Output of a DFT surrogate for possibly hypothetical materials (not simulated directly):

Nb(110)/NbB(111) (CrB type); ML-r2SCAN+rVV10 (remark: this method failed a lab check); work of separation 4.72 J/m²
Rh(111) on ZrC(110) (rock salt structure); ML-r2SCAN+rVV10 (remark: this method failed a lab check); work of separation 4.88 J/m²
Li(110)/WB(112) (α-MoB type); ML-r2SCAN+rVV10 (remark: this method failed a lab check); work of separation 2.40 J/m²
Re(0001) on SrO(110) (rock salt structure); ML-r2SCAN+rVV10 (remark: this method failed a lab check); work of separation 1.50 J/m²